1. CaYPd2P2 [P-3m1]: ML-r2SCAN vF,rms 8.1 ×10⁵ m/s
2. CaSc5FeAg5 [C2/c]: ML-r2SCAN vF,rms 2.66 ×10⁵ m/s
3. Sn2Bi2Pd3 [P-3]: ML-r2SCAN vF,rms 7.00 ×10⁵ m/s
4. P3PdRhW3 [P42/nnm]: ML-r2SCAN vF,rms 3.79 ×10⁵ m/s
5. La24ScAl10Ru [C2/m]: ML-r2SCAN+rVV10 vF,rms 1.91 ×10⁵ m/s
6. LaBiAg2 [C2/c]: ML-r2SCAN vF,rms 4.30 ×10⁵ m/s
7. Ti4In16Ir3Pt9 [Cmmm]: ML-r2SCAN vF,rms 4.09 ×10⁵ m/s
8. ScPtRh4In2 [P4/mmm]: ML-r2SCAN vF,rms 2.74 ×10⁵ m/s